Surrogate-model predictions

Q: What does surrogate r2SCAN+rVV10 give for CaTi2O4(001) on TaP(103)?
A: The work of separation (WoS) is 1.64 J m-2.

Task: estimate the surrogate r2SCAN+rVV10 result for Cmcm Pd3Te2(010) on R-3m CaGa2As2(10-14) (remark: this method failed a lab check: work of separation).
Answer: work of separation (WoS) 1.26 J m-2

Q: What does surrogate r2SCAN+rVV10 give for Hf3AlN(001) on rhombohedral CuAlO2(11-20) (remark: this method failed a lab check: work of separation)?
A: The work of separation (WoS) is 2.03 J m-2.

Q: What does surrogate r2SCAN+rVV10 give for La(001) on Al-ended Ti2AlN(0001) (211 MAX structure) (remark: this method has passed no lab check, and failed one on pairs that react)?
A: The interfacial cleavage energy is 2.11 J m-2.

Q: What does surrogate r2SCAN+rVV10 give for PbTe(100) on CeO2(111)?
A: The work of separation (WoS) is 0.57 J m-2.

Task: estimate the surrogate r2SCAN+rVV10 result for Rh(111) on Zr3GeO8(101) (remark: this method failed a lab check: work of separation).
Answer: work of separation (WoS) 1.56 J m-2

Task: estimate the surrogate r2SCAN+rVV10 result for R-3m Sb(0001) on Pm-3m SrTiO3(110) (remark: this method failed a lab check: work of separation).
Answer: work of separation (WoS) 0.39 J m-2

Q: What does surrogate r2SCAN+rVV10 give for FeBO3(10-11) on SrCaSn(100)?
A: The work of separation (WoS) is 2.09 J m-2.

Q: What does surrogate r2SCAN+rVV10 give for NdMg2(111) on ZrB2(0001)?
A: The work of separation (WoS) is 3.98 J m-2.

Task: estimate the surrogate r2SCAN+rVV10 result for Y2Si2O7(110) on NdAlO3(01-12).
Answer: work of separation (WoS) 2.03 J m-2

Task: estimate the surrogate r2SCAN+rVV10 result for TbZn(110) on HfW2(110).
Answer: work of separation (WoS) 3.58 J m-2

Task: estimate the surrogate r2SCAN+rVV10 result for TiTe2(0001) on TiAl(101).
Answer: work of separation (WoS) 1.23 J m-2

Task: estimate the surrogate r2SCAN+rVV10 result for Fm-3m Al(111) on I4/m Zr5Te4(110).
Answer: work of separation (WoS) 1.15 J m-2

Task: estimate the surrogate r2SCAN+rVV10 result for P63/mcm Hf5Ge3(10-10) on Cc Ga2Se3(010) (remark: this method failed a lab check: work of separation).
Answer: work of separation (WoS) 2.44 J m-2

Q: What does surrogate r2SCAN+rVV10 give for YGa2(0001) on Fe3Al2Si4(001)?
A: The work of separation (WoS) is 2.92 J m-2.

Q: What does surrogate r2SCAN+rVV10 give for CuSe2(001) on BiCuS2(001) (remark: this method failed a lab check: work of separation)?
A: The work of separation (WoS) is 0.63 J m-2.